Approximate values from a learned model for materials that may not exist (not calculations)

formula, space group, functional, result
Ba4La3Ga15CuSi6, P-3, ML-DFT-r2SCAN, plasma frequency along the direction where it is lowest 1.71 eV
TlO, I4/mcm, ML-DFT-HSE06, optical reflectivity at photon energies below Eg 0.176
Co2MoPtN, P4/mmm, ML-DFT-r2SCAN, electrical resistivity times electron MFP 13.3 ×10⁻¹⁶ Ω m²
Zn₂Mo₅Ge, Pbam, ML-DFT-r2SCAN, plasma frequency along the direction where it is lowest 2.46 eV